ML estimates for materials that may not exist:

ML-DFT (r2SCAN) run on Ti6FeCo5 (Cmmm) finished: intraband plasma frequency = 4.01 eV
ML-DFT (r2SCAN) run on Sc3Rh2Sn9 (Immm) finished: predicted electronic band gap = 0.00 eV
ML-r2SCAN+rVV10 run on LiEr3In4 (P4/mmm) finished: formation energy per atom = -0.54 eV/atom
ML-DFT (r2SCAN) run on Sr5Mg4Rh4 (I4/m) finished: B0 = 43.6 GPa